Formula & Space group & Functional & Optical reflectivity R at 450 nm [%] \\
\hline
Mg5Al2Sb6 & #55 & ML-r²SCAN+rVV10 & 51.2 \\
Y3Ni2Si2 & Immm & ML-r2SCAN & 41.7 \\
IrCu5Si6 & #83 & ML-r2SCAN & 57.1 \\
Zr3V3Ge3As8 & #122 & ML-r2SCAN & 50.9 \\
SrY2As & Amm2 & ML-r²SCAN+rVV10 & 34.9 \\
Ba2Sc10Mo5Pt3 & #63 & ML-r2SCAN & 49.6 \\
Pd21TeB20 & #221 & ML-r2SCAN & 43.3 \\
La8RuNi2 & C2/m & ML-r2SCAN & 56.1 \\
Gd4P3S & I4/mmm & ML-r2SCAN & 31.2 \\
La2CoGeN & #123 & ML-r2SCAN & 45.0 \\
Hf12Ga2AgIr3 & #2 & ML-r2SCAN & 49.7 \\
MgCoAl5 & P4/mmm & ML-r2SCAN & 65.2 \\
Ca3Pd8Ge & #160 & ML-r2SCAN & 53.2 \\
Sc5TaIr6 & #71 & ML-r2SCAN & 39.2 \\
SrMg15Zr3Al9Pd3 & Cmmm & ML-r2SCAN & 61.3 \\
La2NiAu & #38 & ML-r2SCAN & 50.6 \\
Ti10Nb2Ga7B & #123 & ML-r2SCAN & 51.0 \\
Ag2Al & R-3m & ML-r2SCAN & 65.3 \\
Sc2Rh4InZn & P4/mmm & ML-r2SCAN & 40.5 \\
Sr24GaIr7O48 & #2 & ML-r2SCAN & 18.7 \\
Sr2LuN2 & I4/mmm & ML-r2SCAN & 20.7 \\
SrCa7Al16Pd4Rh12 & #149 & ML-r2SCAN & 50.8 \\
TmNi4B & #191 & ML-r2SCAN & 57.9 \\
Sr3AuN & #221 & ML-r²SCAN+rVV10 & 24.9 \\